monoclinic Y$_{8}$Mg$_{2}$Mn$_{5}$Al$_{5}$ intermetallic in P2/m / ML-r2SCAN meta-GGA / product of resistivity and mean free path 35.7 ×10⁻¹⁶ Ω m²
Si(100) on a La$_{2}$O$_{2}$Te(103) substrate / ML-r2SCAN+rVV10 / closest atomic contact across the interface 1.69 Å